Output of a DFT surrogate (not calculations)

With ML-DFT-r2SCAN, we obtain for InAuPd$_{2}$ (P4/mmm) an absorptive part ε$_{2}$ of the interband dielectric function averaged from 800 to 2500 nm of 43.7. Calculations on In$_{4}$Au$_{2}$Pt (P$\bar{1}$) with ML-DFT-r2SCAN yield an absorptive part ε$_{2}$ of the interband dielectric function averaged from 800 to 2500 nm of 41.4. Calculations on Ir$_{3}$TiMg$_{2}$ (Cmmm) with ML-DFT-r2SCAN yield an absorptive part ε$_{2}$ of the interband dielectric function averaged from 800 to 2500 nm of 18.6. Calculations on Sr2Ca4Al3Cl18 (I-4m2) with ML-DFT-r2SCAN yield an absorptive part ε$_{2}$ of the interband dielectric function averaged from 800 to 2500 nm of 0.6. Calculations on SnNiPt$_{2}$ (P6$_{3}$/mmc) with ML-DFT-r2SCAN yield an absorptive part ε$_{2}$ of the interband dielectric function averaged from 800 to 2500 nm of 39.0. Calculations on Ta$_{2}$ScLaGe$_{2}$ (P4mm) with ML-DFT-r2SCAN yield an absorptive part ε$_{2}$ of the interband dielectric function averaged from 800 to 2500 nm of 19.9. With ML-DFT-r2SCAN, we obtain for Mo$_{6}$BaSe$_{8}$ (I4/mmm) an absorptive part ε$_{2}$ of the interband dielectric function averaged from 800 to 2500 nm of 4.6. Calculations on Pt$_{3}$Mo$_{14}$Cu$_{8}$Zn$_{7}$ (Pmma) with ML-DFT-r2SCAN yield an absorptive part ε$_{2}$ of the interband dielectric function averaged from 800 to 2500 nm of 55.0. With ML-DFT-r2SCAN, we obtain for La2Zr5CoNiGe8 (Amm2) an absorptive part ε$_{2}$ of the interband dielectric function averaged from 800 to 2500 nm of 34.7. With ML-DFT-r2SCAN, we obtain for Ga$_{3}$Ag$_{4}$Sr$_{2}$Ge (P$\bar{4}$m2) an absorptive part ε$_{2}$ of the interband dielectric function averaged from 800 to 2500 nm of 41.9. With ML-DFT-r2SCAN, we obtain for ZnGa (Pm$\bar{3}$m) an absorptive part ε$_{2}$ of the interband dielectric function averaged from 800 to 2500 nm of 52.1. Calculations on In$_{2}$Ta$_{3}$P (P6$_{3}$/mmc) with ML-DFT-r2SCAN yield an absorptive part ε$_{2}$ of the interband dielectric function averaged from 800 to 2500 nm of 37.7. Calculations on PtPd$_{5}$Ca$_{6}$ (Immm) with ML-DFT-r2SCAN yield an absorptive part ε$_{2}$ of the interband dielectric function averaged from 800 to 2500 nm of 43.1. Calculations on Ti4Be5Si2Ge (Imm2) with ML-DFT-r2SCAN yield an absorptive part ε$_{2}$ of the interband dielectric function averaged from 800 to 2500 nm of 30.9. Calculations on Mn$_{2}$RhCo (Cmme) with ML-DFT-r2SCAN yield an absorptive part ε$_{2}$ of the interband dielectric function averaged from 800 to 2500 nm of 36.1. Calculations on SrRhAuP (P4/nmm) with ML-DFT-r2SCAN yield an absorptive part ε$_{2}$ of the interband dielectric function averaged from 800 to 2500 nm of 24.9.